# Surrogate-model predictions (not first-principles results)

According to ML-r2SCAN, TiNbRh [I4mm] has a free-carrier plasma frequency of 4.55 eV.

According to ML-r2SCAN, amorphous W37B47Y16 (remark: a learned potential made the glass; the modulus is about 15% above a fully relaxed glass's) has a Young's modulus of 197 GPa.

At the ML-r2SCAN level, Fe–Nb–Al–B metallic glass (76 at.% Fe, 8 at.% Nb, 4 at.% Al and 12 at.% B) (remark: a learned potential made the glass) shows a mass density (ρ) of 7.41 g/cm³.

At the ML-r2SCAN level, Zr5Hf2C2S6 [R-3m] shows a bulk elastic modulus of 101 GPa.

At the ML-r²SCAN, quasi-harmonic to first order level, Al3Fe2Ru6Pt [P4/mmm] shows an α_V/3 at 300 K (r2SCAN) of 7.9 10⁻⁶/K.

At the ML-r2SCAN level, the (001) surface plane of Bi5NbO15TiW [No. 5] shows a surface energy per unit area of 0.69 J m-2.

According to ML-r2SCAN, neutral Va_{O} in Co2LiO6V [No. 36] (oxygen chemical potential at its upper limit) has a formation energy of 3.32 eV.

At the ML-r²SCAN+rVV10 level, the CrSe2 bilayer (remark: this method failed a lab check) shows a work of adhesion of 0.441 J m-2.

At the ML-r2SCAN level, the (01-15) surface plane of HfN4Rb3 [No. 166] shows a surface energy per unit area of 0.23 J m-2.

At the ML model of a dielectric-dependent hybrid with spin–orbit coupling level, β-Al0.75Ga1.25O3/β-Al1.5In0.25Ga0.25O3 on β-Al1.25In0.25Ga0.5O3(010) (remark: this method failed a lab check) shows a conduction-band edge of β-Al1.5In0.25Ga0.25O3 above that of β-Al0.75Ga1.25O3 of 0.17 eV.

According to ML-r²SCAN, over all directions, Mg4ThS6 [Cmcm] has an average electron effective mass of 0.99 mₑ.

At the ML-r²SCAN with HSE06 band edges level, diamond(100) covered by ZrBi (remark: this method failed a lab check) shows an n-SBH of 4.08 eV.

At the ML-r²SCAN, from the Fermi surface level, TiNiPt2 [Cmcm] shows a mean plasma frequency of 2.32 eV.

At the ML-r²SCAN+rVV10 level, a film of Sn(100) on Pt2Si(100) (remark: this method failed a lab check) shows an interfacial work of separation of 2.05 J m-2.

At the ML-r2SCAN level, S and Sc on each other's sites in scandium monosulfide (ScS) [No. 225] (charge: 0) shows a ΔE for site exchange of a nearby atom pair of 9.77 eV.

According to ML-r2SCAN, the (001) surface plane of HfPt2 [No. 139] has an E_vac − E_F of 4.86 eV.

At the ML-r2SCAN level, Mn2Zn18InAg2Pt [R-3m] shows a modulus of rigidity (G) of 40.1 GPa.

At the ML-r²SCAN+rVV10 level, AlBa2ScSe5 [No. 2] shows an effective mass of holes of 1.04 mₑ.

According to ML-r²SCAN+rVV10 with HSE06 band edges, P-3m1 SrZn2As2(0001) on I-42m Cu2CdGeSe4(001) has a valence-band edge of SrZn2As2 above that of Cu2CdGeSe4 of 0.71 eV.

At the ML-r2SCAN level, MgAg7F12 [Cm] shows an estimated energy gap of 0.08 eV.

At the ML-r²SCAN+rVV10 with HSE06 band edges level, tetragonal SnF4(001) on top of tetragonal Bi2OS2(001) shows a valence-band edge of SnF4 above that of Bi2OS2 of -5.47 eV.

According to ML-r2SCAN, the (10-3) surface plane of BiIrRuSSeTe [No. 4] (from the bulk band edges) has an E_vac − E_VBM of 4.90 eV.

According to ML-HSE06, C19H16FeOS [No. 1] has a high-frequency dielectric constant ε_∞ of 3.09.

According to ML-r2SCAN, the (001) surface of CdGaBO4 [I-4] (from the bulk band edges) has an E_vac − E_VBM of 7.54 eV.